Within ML-r2SCAN+rVV10, Hf$_{10}$H$_{30}$N$_4$ZnO$_6$ [P$\bar{1}$, triclinic] is found to have a hole DOS effective mass of 4.1 m_e.
Na3Cr3GeO8 [R-3m] was studied in ML-r2SCAN+U, where its hole DOS effective mass equals 9.0 m_e.